compound	space group	system	functional	remark	result
cubic Eu3Ni6Si2	Im-3m, No. 229	-	ML-DFT-r2SCAN	-	unscreened plasma frequency 1.62 eV
tetragonal ScCu4Zn8	I4/mmm, No. 139	-	ML-DFT-r2SCAN	-	bulk modulus K 115 GPa
PtSn2/AlAs (001) metal-semiconductor junction	-	-	ML-DFT-r2SCAN	-	interfacial energy 0.79 J m⁻²
CaF2 (111) [Fm-3m] deposited on CdTe (110) [F-43m]	-	-	ML-r2SCAN+rVV10 with HSE06 band edges	-	VBO (CaF2 − CdTe) -4.59 eV
rhombohedral Sr3CaPdO6	R-3c, No. 167	(11-20) surface plane, from the bulk band edges	ML-DFT-HSE06	-	ionisation energy 4.39 eV
KNb0.75Ta0.25O3/SrTiO3 heterojunction on SrTiO3(001)	-	-	an ML model of a dielectric-dependent hybrid + SOC	this method failed a lab check	VBO (KTa0.25Nb0.75O3 − SrTiO3) -0.33 eV
two-layer HgBi2S4	-	-	ML-r2SCAN+rVV10	this method failed a lab check	energy per unit area required to separate the layers 0.501 J m⁻²
Be2In2O5	P-1	-	ML-DFT-r2SCAN	-	average linear thermal expansion coefficient at 300 K 6.3 ppm/°C
orthorhombic Sc12Bi2O21	Pmmm, No. 47	-	ML-r2SCAN+U	-	E_f -3.46 eV atom⁻¹
Ca2CuF	R-3m	-	ML-DFT-HSE06	-	estimated E_gap 0.00 eV
β-gallia-structured Ga2O3 (100) with an Os (0001) overlayer	-	-	ML-r2SCAN+rVV10	this method failed a lab check	reversible work per unit area to separate the interface into two free surfaces 1.09 J m⁻²
amorphous SiO2/HfO2 with an oxide layer of Yb, at 3.6×10¹⁴ cations/cm²	-	-	ML-DFT-r2SCAN	a learned potential made the glass; this method failed a lab check; the HfO2 is largely crystalline	threshold voltage shift ΔV_th -0.253 V